# Neural-network predictions for real and hypothetical materials

Ba2CoTaO6 (Fm-3m), W on Ta's site
functional: ML-HSE06
remark: further charges may be stable
transition level ε(0/-) measured from the VBM: 3.4 eV

monoclinic LiBTeO5 (Cc), substitutional C impurity at the O site
functional: ML-r2SCAN with HSE06 band edges
remark: further charges may be stable
transition level ε(0/-) measured from the VBM: 3.2 eV

Rb2Li3AgBr10 (Cmc21), interstitial H
functional: ML-r2SCAN+rVV10 with HSE06 band edges
remark: further charges may be stable
transition level ε(0/-) measured from the VBM: 1.4 eV

orthorhombic CsErCdTe3 (Cmcm), vacant Cs site
functional: ML-HSE06
remark: further charges may be stable; 4f levels left out
transition level ε(0/-) measured from the VBM: 0.0 eV